Surrogate-model predictions

Compound, Method, Remark, Result
CdGeAs2(100)/AgIn5Se8(001), estimated r2SCAN+rVV10, -, work of separation per unit area 0.45 J m-2
Pm-3m YbIn(110) on Fd-3m Si(110), estimated r2SCAN+rVV10, this method failed a lab check: work of separation, work of separation per unit area 2.33 J m-2
Ag3PSe4(010)/CsN3(100), estimated r2SCAN+rVV10, -, work of separation per unit area 0.35 J m-2
Fm-3m Pd(100) on R-3m RbHoS2(11-20), estimated r2SCAN+rVV10, this method failed a lab check: work of separation, work of separation per unit area 1.64 J m-2
Pnma HfSi(001) on P63mc Ru7B3(10-10), estimated r2SCAN+rVV10, -, work of separation per unit area 4.02 J m-2
R-3m CuCrO2(1-102) on I4/mcm Ba3TiS5(001), estimated r2SCAN+rVV10, -, work of separation per unit area 1.04 J m-2
Hf5Al3N(0001)/Sc2C(0001), estimated r2SCAN+rVV10, -, work of separation per unit area 2.81 J m-2
Nb2AlC(0001)/NbIr3(110), estimated r2SCAN+rVV10, -, work of separation per unit area 6.29 J m-2
F-43m ZnTe(111)B on R-3m KLaS2(0001), estimated r2SCAN+rVV10, -, work of separation per unit area 0.53 J m-2
AlGaAs2(001) [zincblende (100)]/KAlF4(001), estimated r2SCAN+rVV10, -, work of separation per unit area 0.17 J m-2
Li(110) on HfC(001) (rock salt structure), estimated r2SCAN+rVV10, "this method has passed no lab check, and failed one on pairs that react", interface separation energy 1.75 J m-2
Hf5Te4(110)/Mo3B2(100), estimated r2SCAN+rVV10, -, work of separation per unit area 2.47 J m-2
I4/mmm HfH2(112) on P41212 SiO2(101), estimated r2SCAN+rVV10, this method failed a lab check: work of separation, work of separation per unit area 2.48 J m-2
Pt(111)/cubic CdSe(110), estimated r2SCAN+rVV10, this method failed a lab check: work of separation, work of separation per unit area 1.73 J m-2
Ag2ZnSiS4(010)/ZnSb(010), estimated r2SCAN+rVV10, -, work of separation per unit area 0.47 J m-2
Si2N2O(100)/ZnF2(101), estimated r2SCAN+rVV10, -, work of separation per unit area 2.68 J m-2
cubic Pr2O3(110)/YScO3(001), estimated r2SCAN+rVV10, -, work of separation per unit area 1.71 J m-2
Au(111) on top of MgF2(101), estimated r2SCAN+rVV10, this method failed a lab check: a work of adhesion's change between two substrates, interface separation energy 0.46 J m-2
Nb3Ge(111)/SmRh(111), estimated r2SCAN+rVV10, -, work of separation per unit area 3.72 J m-2
FeNi3(111)/cubic ZrO2(111), estimated r2SCAN+rVV10, this method failed a lab check: work of separation, work of separation per unit area 1.25 J m-2
P6/mmm ZrB2(0001) on R-3m YOF(0001), estimated r2SCAN+rVV10, this method failed a lab check: work of separation, work of separation per unit area 0.82 J m-2
Fm-3m LaH2(110) on P6/mmm ZrB2(10-11), estimated r2SCAN+rVV10, -, work of separation per unit area 1.47 J m-2
Dy(0001)/ZrN(100), estimated r2SCAN+rVV10, -, work of separation per unit area 2.28 J m-2
CaTi2O4(021)/MnGa(001), estimated r2SCAN+rVV10, -, work of separation per unit area 2.93 J m-2
TaB2(10-11)/TaN(10-10) [P-6m2], estimated r2SCAN+rVV10, -, work of separation per unit area 2.29 J m-2
Pm-3m TiTc(100) on I4/mcm Mo5Ge3(100), estimated r2SCAN+rVV10, -, work of separation per unit area 3.99 J m-2
CoPt(100)/YB4(110), estimated r2SCAN+rVV10, -, work of separation per unit area 4.16 J m-2
Cmc21 Zn2PN3(100) on P3121 GaPO4(10-10), estimated r2SCAN+rVV10, -, work of separation per unit area 0.66 J m-2
MgB2(10-10)/SrY2O4(001), estimated r2SCAN+rVV10, this method failed a lab check: work of separation, work of separation per unit area 1.98 J m-2
Ta(110)/Mo2C(010), estimated r2SCAN+rVV10, -, work of separation per unit area 5.11 J m-2
I4/mmm TiH2(101) on I-42d ZnGeAs2(110), estimated r2SCAN+rVV10, this method failed a lab check: work of separation, work of separation per unit area 1.22 J m-2
NiMnSb(111)/CrSb(10-10), estimated r2SCAN+rVV10, -, work of separation per unit area 2.19 J m-2